Mo$_{9}$Ta$_{2}$Mg$_{2}$Rb$_{6}$Se$_{3}$O$_{42}$ in P3m1 / ML-DFT (r2SCAN) / estimated spin-orbit-corrected direct band-gap energy 3.02 eV